Neural-network predictions for possibly hypothetical materials (not calculations)

We ran an ML model of the study of a defect (r2SCAN+rVV10, against HSE06's band edges) on Na on Cd's site in MgCd2S3 [Cc] (remark: further charges may be stable) and found that its defect's formation energy in mid-gap, under the growth that favours it is 0.67 eV.

We ran ML-r2SCAN on Pd<sub>5</sub>Ni<sub>6</sub>Y [#187] and found that its bulk modulus is 164 GPa.

We ran ML-r2SCAN and r2SCAN+rVV10 on CuLaCaSe<sub>3</sub> [#63] and found that its static dielectric constant is 15.3.

When V<sub>O</sub> in BaMnO<sub>3</sub> (barium manganite) [#194] (growth conditions most conducive to defect formation) is calculated with ML-r2SCAN with HSE06 band edges (remark: further charges may be stable), the formation energy with Fermi level in mid gap is -0.01 eV.

We ran ML-r2SCAN on a-Fe-C-Si-Ta (19 at.% C, 8 at.% Si and 4 at.% Ta, balance Fe) (remark: a learned potential made the glass) and found that its density is 7.67 g/cm³.

When WLa<sub>6</sub>Se<sub>12</sub> [#148] is calculated with ML-PBEsol, the formation energy is -1.63 eV/atom.

When Br<sub>i</sub> in CdRb<sub>6</sub>Br<sub>8</sub> [#225] is calculated with ML-r2SCAN with HSE06 band edges (remark: further charges may be stable), the transition level above valence band (0/-1) is 1.92 eV.

When PdAg<sub>4</sub>ZnBa<sub>12</sub> [#39] is calculated with ML-r2SCAN, the predicted band gap is 0.00 eV.